## BaCa$_{2}$Si$_{3}$S$_{9}$ (P$\bar{1}$), Ba-on-Ca antisite, in the growth that favours it most
ML-r2SCAN with HSE06 band edges results
remark: further charges may be stable
charge-state 0 formation energy (E$_{F}$ at the VB maximum): 0.02 eV